Approximate values from a learned model for real and hypothetical materials.

We ran ML-HSE06 on Sc2GeS5 (C2/m, No. 12) and found that its predicted bandgap is 2.4 eV.

When GaKSeS (Pmm2, No. 25) is calculated with ML-DD-r²SCANH with spin-orbit coupling, the predicted bandgap is 3.3 eV.

When MoBiN2 (P63/mmc, No. 194) is calculated with ML-HSE06, the predicted bandgap is 0.0 eV.

We ran ML-HSE06 on K2Mn3V2O10H2 (C2/m, No. 12) and found that its predicted bandgap is 3.3 eV.

When O (I41/acd, No. 142) is calculated with ML-HSE06, the predicted bandgap is 4.4 eV.

We ran ML-HSE06 on C8H5FeClO2Se (P-1, No. 2) and found that its predicted bandgap is 3.8 eV.

We ran ML-HSE06 on KRbNdNbS8 (P2/c) (remark: 4f levels left out) and found that its predicted bandgap is 2.3 eV.

We ran ML-HSE06 on TiFCl (C2/m, No. 12) and found that its predicted bandgap is 2.3 eV.

When GaSiAsO5 (C2/c, No. 15) is calculated with ML-HSE06, the predicted bandgap is 4.8 eV.

When Bi4Cr2Sc4S7O7 (P-4m2, No. 115) is calculated with ML-HSE06, the predicted bandgap is 0.1 eV.

When Rb2NaY2As3O12 (I41/acd, No. 142) is calculated with ML-DD-r²SCANH with spin-orbit coupling, the predicted bandgap is 7.4 eV.

When VUNaO6 (P21/c, No. 14) is calculated with ML-HSE06, the predicted bandgap is 4.0 eV.

When AlInBr3 (P21/c, No. 14) is calculated with ML-HSE06, the predicted bandgap is 3.5 eV.

We ran ML-HSE06 on B11H13O5 (C2/c, No. 15) and found that its predicted bandgap is 5.8 eV.

We ran ML-HSE06 on Pt2TeO6 (P31m, No. 157) and found that its predicted bandgap is 2.0 eV.

When LiGaAsO4F (P-1, No. 2) is calculated with ML-G0W0 with spin-orbit coupling, the predicted bandgap is 6.6 eV.

When Rb3SbO3F2 (Fmm2) is calculated with ML-HSE06, the predicted bandgap is 4.4 eV.

When Na4P4O12·4H2O (P-1, No. 2) is calculated with ML-HSE06, the predicted bandgap is 7.2 eV.

When Ti3Mg2YS8 (R-3m, No. 166) is calculated with ML-HSE06, the predicted bandgap is 1.6 eV.

We ran ML-HSE06 on C14H15BrO3 (P21) and found that its predicted bandgap is 4.4 eV.

We ran ML-DD-r²SCANH with spin-orbit coupling on Nb3RbO8 (P21/m, No. 11) and found that its predicted bandgap is 5.7 eV.

When K2B2Ag5 (Pnma) is calculated with ML-HSE06, the predicted bandgap is 0.0 eV.

We ran an ML model of an optimally tuned hybrid on Al2CsSO4F5 (Pmm2, No. 25) and found that its predicted bandgap is 10.8 eV.

We ran ML-HSE06 on ZnSrO2 (R-3m, No. 166) and found that its predicted bandgap is 4.0 eV.

When Ag3BaAs5S11 (Pc, No. 7) is calculated with ML-HSE06, the predicted bandgap is 2.3 eV.

We ran ML-HSE06 on Ba2PbO3 (P21/c) and found that its predicted bandgap is 3.4 eV.

When ZnCaSe2 (P63/mmc, No. 194) is calculated with ML-HSEsol, the predicted bandgap is 2.3 eV.

We ran ML-HSE06 on RuCu2O4 (Imma, No. 74) and found that its predicted bandgap is 0.5 eV.

When Zr5C3N2 (R-3m, No. 166) is calculated with ML-HSE06, the predicted bandgap is 0.0 eV.

We ran ML-HSE06 on Pu2BiKCl8 (P2/m, No. 10) and found that its predicted bandgap is 2.7 eV.

We ran ML-HSE06 on Nb3Mn4GdNa3C2O21 (P-1, No. 2) and found that its predicted bandgap is 2.2 eV.

We ran ML-HSE06 on AlMg14LiO16 (P4/mmm, No. 123) and found that its predicted bandgap is 6.7 eV.